IrPdRuSi2 [I-4m2] was studied in ML-r2SCAN, where its predicted band gap equals 0.0 eV.
Within ML-r2SCAN, Lu2O5Zn2 [P6_3/mmc] is found to have a predicted band gap of 2.2 eV.